Estimated by a model fitted to DFT

diamond cubic Si, complex of Na at an interstitial site and Na at an interstitial site
functional: ML-estimated HSE06 hybrid DFT
remark: shallow levels aren't counted
E(0/2+) - E_VBM: 0.98 eV